Estimates, from a fitted model

ML-estimated elastic constant c44 [GPa]:
TlCdH$_{3}$ = 10
Si$_{2}$H = 17
C$_{0.5}$B$_{0.5}$ = 150
Sr$_{3}$H$_{2}$C$_{2}$ = 19
AlErPt = 66
LiBrO$_{3}$ = 18
V$_{8}$N$_{7}$ = 130
CoCeF = 32
La$_{4}$Si$_{3}$ = 29
Sr$_{3}$Si$_{3}$BrF$_{21}$ = 25
Ti$_{0.92}$Fe$_{0.08}$C$_{0.91}$ = 190
P6$_{3}$/mmc TeSe$_{2}$ = 23
Zn$_{0.74}$Mn$_{0.018}$Fe$_{0.162}$Mg$_{0.08}$Al$_{1.99}$O$_{4}$ = 140
Al$_{0.05}$Fe$_{2.942}$O$_{4}$ = 68
GdH = 34
AlP$_{0.5}$N$_{0.5}$ = 90
W$_{4}$PbTi$_{2}$O$_{18}$ = 33
Ta$_{0.3}$W$_{0.7}$ = 120
NbNV = 130
Ta0.33W0.67 = 110
Ti$_{2}$Ge = 90
Pm$\bar{3}$m Pb$_{3}$MgTa$_{2}$O$_{9}$ = 80
Mo3Sb5.33Te1.67 = 76
manganese disilicide = 120